Approximate values from a learned model (not first-principles results):

ML-DFT (r2SCAN) run on YAgTe2O8 (space group P2_12_12_1, No. 19) finished: formation energy per atom = -1.51 eV/atom